Crystal  Space group  Case  Method  Remark  Result
K2Ba2UO2S4  Cm  Ba/K site exchange, charge: 0  ML-r²SCAN  -  energy cost of swapping two nearby atoms 0.12 eV
LaTi4N6 (lanthanum titanium nitride)  Cmcm  (021) slab  ML-r²SCAN  -  HCOO adsorption energy using the regularized-restored SCAN (r²SCAN) functional -3.05 eV
C2H4Li2N2O6S  P21/c  (001) surface, from the bulk band edges  ML-HSE  -  valence band maximum below the vacuum level 7.46 eV
Pb2MnHfO6 (lead manganese hafnium oxide)  I4/m  T = 300 K  ML-r²SCAN+U  -  monoisotopic lattice thermal conductivity 1.58 W/m·K
Hg2BeTe3 (mercury beryllium telluride)  Cmc21  -  ML-HSE  -  predicted band gap 1.25 eV
Li3P7  P212121  C on P's site  ML-DD-RSH-CAM  further charges may be stable  transition level ε(−/0) measured from the VBM 0.72 eV
Hf2TaNb2  P4/mbm  -  ML-r²SCAN, quasi-harmonic to first order  -  r2SCAN-calculated average linear thermal expansivity at T = 300 K 6.8 ×10⁻⁶ K⁻¹
Hf (hafnium)  Im-3m  isolated Sc solute atom  ML-r²SCAN  -  impurity solution energy relative to its pure element 0.24 eV
junction between KNbO3 and LaAl0.25Lu0.75O3, pseudomorphic on BiScO3(001)  -  -  an ML model of a dielectric-dependent hybrid + SOC  this method failed a lab check  conduction band discontinuity ΔEc (positive if higher in LaAl0.25Lu0.75O3) 3.81 eV
La3SmO6  R-3  interstitial O, in the growth that favours it most  ML-r²SCAN with HSE06 band edges  further charges may be stable  defect formation energy E^f for a mid-gap Fermi level 0.00 eV
AgScZrS4 (silver scandium zirconium sulfide)  Imma  -  ML-r²SCAN  without LO-TO splitting  maximum zone-center phonon frequency (no LO-TO splitting) 366 cm-1
B12H8MnAs2F3Sn  P-1  -  ML-r²SCAN+rVV10  -  CBM effective mass 4.0 m₀
non-crystalline 80.2HfO2-11.4La2O3-6B2O3-2.4Al2O3 (mol%)  -  -  ML-r²SCAN  a learned potential made the glass  static dielectric constant 18.6
Bi(0001)–MgF2(110) (rutile structure) interface  -  -  ML-r²SCAN+rVV10 with HSE06 band edges  -  Schottky barrier to the conduction band 2.64 eV
non-crystalline 51MgO-36WO3-13ZrO2 (mol%)  -  -  ML-r²SCAN  a learned potential made the glass  static dielectric constant 12.4
largely disordered HfPt on amorphous HfO2  -  -  ML-r²SCAN  a learned potential made the glass; this method failed a lab check  Φm,eff 3.62 eV
Na2Mo2O7 (sodium dimolybdate)  C2  -  ML-r²SCANh  without LO-TO splitting  maximum zone-center phonon frequency (no LO-TO splitting) 971 cm-1
Cu3Zn2O5  P-1  (1-11) surface, from the bulk band edges  ML-r²SCAN+U  -  valence band maximum below the vacuum level 5.41 eV
Au2CuSi (gold copper silicide)  Imm2  -  ML-r²SCAN  -  plasma frequency ωp 5.77 eV
Bi6WSe12 (bismuth tungsten selenide)  R-3  -  ML-HSE  without LO-TO splitting  maximum zone-center phonon frequency (no LO-TO splitting) 231 cm-1
MgIn2SiN4  Pmn21  -  an ML model of an optimally tuned hybrid with spin-orbit coupling  -  predicted band gap 2.95 eV
Mo3Si on α-Ga2O3(0001)  -  -  ML-r²SCAN  -  interfacial energy per unit area (γ_int) 0.66 J m⁻²
Sc2AlH2 (scandium aluminum hydride)  P-3m1  -  ML-r²SCAN  -  predicted band gap 0.00 eV
NiAl(110)–BeAl2O4(101) (olivine structure) interface  -  -  ML-r²SCAN+rVV10 with HSE06 band edges  -  Schottky barrier to the conduction band 4.30 eV